Approximate values from a learned model for materials that may not exist

We ran an ML model of a dielectric-dependent hybrid + SOC on the β-Al0.25In0.5Ga1.25O3/β-Al0.5In0.5GaO3 interface (substrate: β-Al0.25In0.5Ga1.25O3(010)) (remark: this method failed a lab check) and found that its VBO (β-Al0.25In0.5Ga1.25O3 relative to β-Al0.5In0.5GaO3) is -0.07 eV.

When the β-AlGaO3/β-AlIn0.5Ga0.5O3 interface (substrate: β-Al0.75Ga1.25O3(010)) is calculated with an ML model of a dielectric-dependent hybrid + SOC (remark: this method failed a lab check), the VBO (β-AlGaO3 relative to β-AlIn0.5Ga0.5O3) is -0.02 eV.

When β-AlGaO3/β-In0.5Ga1.5O3 on β-Al0.75In0.5Ga0.75O3(010) is calculated with an ML model of a dielectric-dependent hybrid + SOC (remark: this method failed a lab check), the VBO (β-AlGaO3 relative to β-In0.5Ga1.5O3) is 0.00 eV.

When the Ba0.5Pb0.5Hf0.25Sn0.75O3/KTaO3 interface (substrate: GdScO3(001)) is calculated with an ML model of a dielectric-dependent hybrid + SOC (remark: this method failed a lab check), the VBO (Ba0.5Pb0.5Hf0.25Sn0.75O3 relative to KTaO3) is 0.45 eV.

When the PbZr0.5Ti0.5O3/PbTiO3 interface (substrate: YLuO3(001)) is calculated with an ML model of a dielectric-dependent hybrid + SOC (remark: this method failed a lab check), the VBO (PbZr0.5Ti0.5O3 relative to PbTiO3) is -0.19 eV.

We ran an ML model of a dielectric-dependent hybrid + SOC on PbZr0.25Sn0.75O3/LaInO3 on Sr0.5Pb0.5ZrO3(001) (remark: this method failed a lab check) and found that its VBO (PbZr0.25Sn0.75O3 relative to LaInO3) is 0.45 eV.

We ran an ML model of a dielectric-dependent hybrid + SOC on the Sr0.5Pb0.5Zr0.75Hf0.25O3/Ba0.5Pb0.5Zr0.5Ge0.5O3 interface (substrate: SrZrO3(001)) (remark: this method failed a lab check) and found that its VBO (Sr0.5Pb0.5Zr0.75Hf0.25O3 relative to Ba0.5Pb0.5Zr0.5Ge0.5O3) is 0.44 eV.

When the La0.5Y0.5ScO3/LaAl0.5Lu0.5O3 interface (substrate: KTaO3(001)) is calculated with an ML model of a dielectric-dependent hybrid + SOC (remark: this method failed a lab check), the VBO (La0.5Y0.5ScO3 relative to LaAl0.5Lu0.5O3) is -0.22 eV.

When the PbTi0.25Ge0.75O3/PbTiO3 interface (substrate: LaScO3(001)) is calculated with an ML model of a dielectric-dependent hybrid + SOC (remark: this method failed a lab check), the VBO (PbTi0.25Ge0.75O3 relative to PbTiO3) is -0.23 eV.

We ran an ML model of a dielectric-dependent hybrid + SOC on the β-Ga2O3/β-(Al0.375Sc0.625)2O3 interface (substrate: β-Ga2O3(001)) (remark: this method failed a lab check) and found that its VBO (β-Ga2O3 relative to β-Al0.75Sc1.25O3) is 0.07 eV.

We ran an ML model of a dielectric-dependent hybrid + SOC on the KTaO3/BiSc0.5Lu0.5O3 interface (substrate: LaAl0.25Sc0.75O3(001)) (remark: this method failed a lab check) and found that its VBO (KTaO3 relative to BiSc0.5Lu0.5O3) is -0.95 eV.

When BaZr0.25Ge0.75O3/PbHf0.25Ti0.75O3 on BaSn0.5Ge0.5O3(001) is calculated with an ML model of a dielectric-dependent hybrid + SOC (remark: this method failed a lab check), the VBO (BaZr0.25Ge0.75O3 relative to PbHf0.25Ti0.75O3) is -1.00 eV.

We ran an ML model of a dielectric-dependent hybrid + SOC on the PbHfO3/SrHf0.5Sn0.5O3 interface (substrate: KTaO3(001)) (remark: this method failed a lab check) and found that its VBO (PbHfO3 relative to SrHf0.5Sn0.5O3) is 1.39 eV.

We ran an ML model of a dielectric-dependent hybrid + SOC on the β-Al0.5In0.5GaO3/β-(Al0.375Ga0.625)2O3 interface (substrate: β-Al0.75Ga1.25O3(−201)) (remark: this method failed a lab check) and found that its VBO (β-Al0.5In0.5GaO3 relative to β-Al0.75Ga1.25O3) is 0.60 eV.

We ran an ML model of a dielectric-dependent hybrid + SOC on SrGeO3/LaAlO3 on LaAlO3(001) (remark: this method failed a lab check) and found that its VBO (SrGeO3 relative to LaAlO3) is -0.06 eV.

When β-Al0.25In0.5Ga1.25O3/β-Al1.25In0.25Ga0.5O3 on β-Al1.5Ga0.5O3(010) is calculated with an ML model of a dielectric-dependent hybrid + SOC (remark: this method failed a lab check), the VBO (β-Al0.25In0.5Ga1.25O3 relative to β-Al1.25In0.25Ga0.5O3) is 0.36 eV.

We ran an ML model of a dielectric-dependent hybrid + SOC on the β-(In0.25Ga0.75)2O3/β-Al1.5In0.25Ga0.25O3 interface (substrate: β-Ga2O3(−201)) (remark: this method failed a lab check) and found that its VBO (β-In0.5Ga1.5O3 relative to β-Al1.5In0.25Ga0.25O3) is 0.54 eV.

We ran an ML model of a dielectric-dependent hybrid + SOC on β-Al0.5In0.5GaO3/β-Al0.5In0.25Ga1.25O3 on β-Al1.5In0.25Ga0.25O3(010) (remark: this method failed a lab check) and found that its VBO (β-Al0.5In0.5GaO3 relative to β-Al0.5In0.25Ga1.25O3) is 0.14 eV.

When YInO3/K0.5Na0.5Ta0.5Nb0.5O3 on Ba0.5Pb0.5TiO3(001) is calculated with an ML model of a dielectric-dependent hybrid + SOC (remark: this method failed a lab check), the VBO (YInO3 relative to K0.5Na0.5Ta0.5Nb0.5O3) is 0.14 eV.

We ran an ML model of a dielectric-dependent hybrid + SOC on the Ba0.5Pb0.5ZrO3/BaTiO3 interface (substrate: K0.5Ag0.5NbO3(001)) (remark: this method failed a lab check) and found that its VBO (Ba0.5Pb0.5ZrO3 relative to BaTiO3) is 0.42 eV.

When the β-Al0.75In0.5Ga0.75O3/β-Al0.75In0.25GaO3 interface (substrate: β-Al0.5In0.25Ga1.25O3(010)) is calculated with an ML model of a dielectric-dependent hybrid + SOC (remark: this method failed a lab check), the VBO (β-Al0.75In0.5Ga0.75O3 relative to β-Al0.75In0.25GaO3) is 0.02 eV.

We ran an ML model of a dielectric-dependent hybrid + SOC on the LaAlO3/Ba0.5Pb0.5Sn0.25Ti0.75O3 interface (substrate: NaTaO3(001)) (remark: this method failed a lab check) and found that its VBO (LaAlO3 relative to Ba0.5Pb0.5Sn0.25Ti0.75O3) is -0.84 eV.

When BiScO3/AgNb0.25Sb0.75O3 on KTaO3(001) is calculated with an ML model of a dielectric-dependent hybrid + SOC (remark: this method failed a lab check), the VBO (BiScO3 relative to AgNb0.25Sb0.75O3) is 0.24 eV.

When PbHf0.75Ti0.25O3/NaTa0.25Sb0.75O3 on PbSn0.5Ti0.5O3(001) is calculated with an ML model of a dielectric-dependent hybrid + SOC (remark: this method failed a lab check), the VBO (PbHf0.75Ti0.25O3 relative to NaTa0.25Sb0.75O3) is 1.43 eV.

We ran an ML model of a dielectric-dependent hybrid + SOC on the BiAl0.5Lu0.5O3/NaSbO3 interface (substrate: Sr0.5Ca0.5HfO3(001)) (remark: this method failed a lab check) and found that its VBO (BiAl0.5Lu0.5O3 relative to NaSbO3) is 1.04 eV.

When the KNbO3/CaTiO3 interface (substrate: SrTiO3(001)) is calculated with an ML model of a dielectric-dependent hybrid + SOC (remark: this method failed a lab check), the VBO (KNbO3 relative to CaTiO3) is -0.06 eV.

We ran an ML model of a dielectric-dependent hybrid + SOC on the CaSnO3/AgSbO3 interface (substrate: NdGaO3(001)) (remark: this method failed a lab check) and found that its VBO (CaSnO3 relative to AgSbO3) is -1.42 eV.

We ran an ML model of a dielectric-dependent hybrid + SOC on the β-Al0.75In0.5Ga0.75O3/β-AlIn0.25Ga0.75O3 interface (substrate: β-Ga2O3(−201)) (remark: this method failed a lab check) and found that its VBO (β-Al0.75In0.5Ga0.75O3 relative to β-AlIn0.25Ga0.75O3) is 0.36 eV.

We ran an ML model of a dielectric-dependent hybrid + SOC on PbZr0.75Hf0.25O3/LaAlO3 on LaLuO3(001) (remark: this method failed a lab check) and found that its VBO (PbZr0.75Hf0.25O3 relative to LaAlO3) is 0.50 eV.

When the BiScO3/Sr0.5Ca0.5ZrO3 interface (substrate: SrZrO3(001)) is calculated with an ML model of a dielectric-dependent hybrid + SOC (remark: this method failed a lab check), the VBO (BiScO3 relative to Sr0.5Ca0.5ZrO3) is 1.16 eV.

When the LaYO3/Sr0.5Pb0.5Hf0.75Sn0.25O3 interface (substrate: Na0.5Ag0.5NbO3(001)) is calculated with an ML model of a dielectric-dependent hybrid + SOC (remark: this method failed a lab check), the VBO (LaYO3 relative to Sr0.5Pb0.5Hf0.75Sn0.25O3) is -0.53 eV.

We ran an ML model of a dielectric-dependent hybrid + SOC on the BaTi0.5Ge0.5O3/Ba0.5Pb0.5Sn0.25Ti0.75O3 interface (substrate: BaSnO3(001)) (remark: this method failed a lab check) and found that its VBO (BaTi0.5Ge0.5O3 relative to Ba0.5Pb0.5Sn0.25Ti0.75O3) is -0.18 eV.